Surrogate-model predictions

When a vacant Hf site with the Mo_Hf substitutional defect as its nearest neighbour in monoclinic HfO2 in P21/c is calculated with ML-estimated HSE06, the complex binding energy for total charge -2 is 2.48 eV.